Estimates for ideal, clean interfaces

Within surrogate r2SCAN+rVV10, Ta2C(0001) [P-3m1] deposited on Li(110) [Im-3m] is found to have an interfacial work of separation of 2.36 J/m^2. Within surrogate r2SCAN+rVV10, PtSn2(111) [Fm-3m] deposited on Ge(111) [Fd-3m] (remark: this method failed a lab check: work of separation) is found to have an interfacial work of separation of 1.51 J/m^2. Within surrogate r2SCAN+rVV10, Pt(111) [Fm-3m] deposited on YGe(001) [Cmcm] is found to have an interfacial work of separation of 3.68 J/m^2. PdCoO2(0001) [R-3m] deposited on PrB6(111) [Pm-3m] was studied in surrogate r2SCAN+rVV10, where its interfacial work of separation equals 4.21 J/m^2. Within surrogate r2SCAN+rVV10, HoTl(100) [Pm-3m] deposited on Sr(10-10) [P63/mmc] is found to have an interfacial work of separation of 1.69 J/m^2. V(100) [Im-3m] deposited on NiSb2(101) [Pnnm] was studied in surrogate r2SCAN+rVV10, where its interfacial work of separation equals 2.8 J/m^2. the interface between Cu(001) and LaAlO3(10−10) was studied in surrogate r2SCAN+rVV10 (remark: this method failed a lab check: a work of adhesion's change between two substrates), where its interfacial work of separation equals 1.01 J/m^2. YCu5(0001) [P6/mmm] deposited on Na2Se(111) [Fm-3m] was studied in surrogate r2SCAN+rVV10 (remark: this method failed a lab check: work of separation), where its interfacial work of separation equals 1.09 J/m^2. Within surrogate r2SCAN+rVV10, F-43m BN(110) on P2/c Lu2WO6(001) is found to have an interfacial work of separation of 2.31 J/m^2. Within surrogate r2SCAN+rVV10, YIr2(100) [Fd-3m] deposited on YScO3(100) [Pnma] (remark: this method failed a lab check: work of separation) is found to have an interfacial work of separation of 1.82 J/m^2. Within surrogate r2SCAN+rVV10, NbP(001) [I41md] deposited on SnO2(100) [P42/mnm] (remark: this method failed a lab check: work of separation) is found to have an interfacial work of separation of 3.61 J/m^2. TiRu(110) [Pm-3m] deposited on PdCoO2(01-12) [R-3m] was studied in surrogate r2SCAN+rVV10, where its interfacial work of separation equals 3.7 J/m^2. Within surrogate r2SCAN+rVV10, Ag3PS4(010) [Pmn21] deposited on ZrS2(0001) [P-3m1] is found to have an interfacial work of separation of 0.31 J/m^2. the interface between Co(0001) and MoN(10−11) was studied in surrogate r2SCAN+rVV10 (remark: this method has passed no lab check, and failed one on pairs that react), where its interfacial work of separation equals 3.41 J/m^2. TaS2(0001) [P63/mmc] deposited on CuInSe2(103) [I-42d] was studied in surrogate r2SCAN+rVV10 (remark: this method failed a lab check: work of separation), where its interfacial work of separation equals 0.37 J/m^2. TaP(001) [I41md] deposited on GaPO4(10-12) [P3121] was studied in surrogate r2SCAN+rVV10 (remark: this method failed a lab check: work of separation), where its interfacial work of separation equals 3.25 J/m^2.